P21/m ZrSe3(001) on I-42d CaGeN2(100) by ML-r²SCAN+rVV10 with HSE06 band edges -> valence offset (film less substrate) 0.53 eV